Rough figures, taken from calculations and perturbed at random

[approximate HSE06] monoclinic HfO2, W_Hf-V_O pair: binding energy of the pair in charge state -2 = 1.58 eV